* Y2PtSi3 in Fmmm, #69: ML-r²SCAN modulus of elasticity in shear 73 GPa